Estimates, from a fitted model

# ML-estimated phonon thermal conductivity [W/(m K)]; ML-estimated enthalpy of formation ΔH_f [eV/atom]; ML-estimated Debye θ [kelvin]; ML-estimated volume per atom [Å³]; ML-estimated thermal conductivity [W/mK]
CdSnSb2 is 2.7, -0.05, 197, 34, 3.41
Li3Ca2Zn4Sb5 is 1.5, -0.59, 249, 23, 1.84
MgGe6Ru is 2.5, -0.18, 343, 18.2, 5.2
Cu2P2Gd is 3.2, -0.81, 327, 16.3, 14.1
Rb3GaBi2 is 0.50, -0.46, 121, 42, 0.73
Be0.95Mg0.05Se is 57, -0.95, 432, 17.5, 31.2
CaCd2Ga2 [P-3m1, No. 164] is 2.5, -0.35, 251, 22, 44.6
Ir5.96Rh0.04In32S21 is 2.0, -0.57, 224, 23, 1.87
Ca0.784Sr0.196Fe4Sb12.08 is 1.5, -0.19, 292, 23, 1.72
GaP2 is 10, -0.36, 412, 18.9, 7.5
PtCu2GeS4 is 4.6, -0.44, 296, 18.5, 3.29
CuAsS2 is 2.7, -0.27, 303, 19.1, 1.79
YNi4P12 is 10, -0.50, 561, 14.8, 8.1
YbZn2Bi2 is 2.2, -0.41, 164, 27, 1.92
CoPdSb6 is 2.4, -0.21, 237, 24, 5.8
Nb0.817Ta0.043CoSb is 3.9, -0.35, 365, 17.7, 6.2
DySiTe3 is 1.5, -0.87, 169, 32, 1.15
InBi0.55Te0.45 is 0.9, -0.22, 131, 30, 8.5
CuSb2Nb is 4.0, -0.24, 288, 20, 14.7
NdSi2N2 is 10, -1.04, 506, 14.4, 12.4
C2Te7Cl6 is 0.8, -0.09, 135, 29, 1.02
Eu5Al2Bi6 is 1.1, -0.83, 151, 33, 1.15
Pb0.37Sn0.63S is 0.70, -0.52, 208, 25, 0.56
P2S5 is 2.9, -0.24, 210, 25, 3.58